Estimated by a model fitted to DFT

HfZrO4 (Pc), C on O's site next to Li on Hf's site, an ordered alloy by ML-predicted HSE06 (remark: shallow levels aren't counted) => thermodynamic -1/-3 level above the valence band 3.93 eV